These calculated values have been blurred a little, so none is exact

Formula, Symmetry, System, Method, Location of ε(+3/+2) above the valence band edge [eV]
rhombohedral LaAlO3, R-3c, one Sr atom in place of a host La atom in the first coordination shell of N occupying one O site, approximate HSE06, 0.94